Estimated by a model fitted to DFT

Task: estimate the ML-predicted r²SCAN result for Cr_i migration in β-Si3N4 (P6_3/m) (3+ charge state).
Answer: migration barrier 0.53 eV

Q: What does estimated HSE give for a defect pair of a substitutional Ti impurity at the Al site and a substitutional Cd impurity at the Al site in alpha-Al2O3 (R-3c) (remark: shallow levels aren't counted)?
A: The transition level above valence band (0/-1) is 4.6 eV.

Q: What does ML-estimated HSE give for a defect pair of the Ni interstitial and a substitutional Li impurity at the Ce site in ceria (CeO2) (Fm-3m)?
A: The binding energy (positive if they attract) (between neutral defects) is 4.64 eV.

Task: estimate the ML-predicted HSE result for a defect pair of a substitutional N impurity at the O site and a substitutional K impurity at the Ga site in monoclinic Ga2O3.
Answer: binding energy (positive if they attract) (K_Ga(-2) + N_O(-1) → K_Ga–N_O(-3)) -1.38 eV